Properties predicted by machine learning for possibly hypothetical materials:

When Rb2KCl3 [P63mc] is calculated with ML-r²SCAN+SOC, the r2SCAN band gap with spin-orbit coupling is 5.55 eV.
When Ba2Eu3Mg17Ge9Rh3 [Pmm2] is calculated with ML-r²SCAN, the second-order elastic constant C44 is 36.2 GPa.
When ErMgGe2P2 [C222_1, orthorhombic] is calculated with ML-r²SCAN, the smallest intraband plasma frequency is 1.29 eV.
We ran ML-r²SCAN+rVV10 on Ag2SnTe2 [Pm, monoclinic] and found that its atomization energy per atom is 3.05 eV atom⁻¹.
When La2Pd3Zn3Si3 [R3, rhombohedral] is calculated with ML-r²SCAN, the atomization energy per atom is 4.20 eV atom⁻¹.
We ran ML-r²SCAN+U on CdGeO2 [I41/acd] and found that its valence-band density-of-states effective mass is 2.42 m0.
We ran ML-r²SCAN on Ba2Li2Al [Immm, orthorhombic] and found that its cell volume per atom is 34.3 Å^3/atom.
When La2MgGaSe5 [Cmc2_1, orthorhombic] is calculated with ML-r²SCAN+rVV10, the D(E_F) is 0.168 per eV per atom.
We ran ML-r²SCAN on CaGdSiH [P3m1, trigonal] and found that its average LO phonon energy is 44.9 meV.
When Eu2AlIr4Sn3 [Amm2, orthorhombic] is calculated with ML-r²SCAN, the lowest volume plasmon energy E_p is 15.1 eV.
When In0.6875Ga0.3125As0.75P0.25/Cd0.875Mg0.125S0.625Se0.375, (001) orientation, at the in-plane lattice constant of InP is calculated with ML-HSE06+SOC, the estimated energy gap of Cd0.875Mg0.125S0.625Se0.375 is 1.97 eV.
We ran ML-r²SCAN+U and HSE06 on BaSrBiFeO6 [F-43m, cubic] and found that its I_IR of the strongest band is 3958 km/mol.
When SiGe(001) covered by Ni3Pb4 is calculated with ML-r²SCAN with HSE06 band edges (remark: this method failed a lab check), the p-type SBH is 0.28 eV.
When Ag3InF6 [R-3c, rhombohedral] is calculated with ML-r²SCAN shifted to the HSE06 gap, the α at 589 nm (direct transitions only) is 0.0 per μm.
We ran ML-r²SCAN+rVV10 on CaSn2I6 [R-3m, rhombohedral] and found that its density of states effective mass for electrons is 0.84 m0.
When Sc2VO4(PO4) [I-4m2, tetragonal] is calculated with ML-r²SCAN, the ν is 0.323.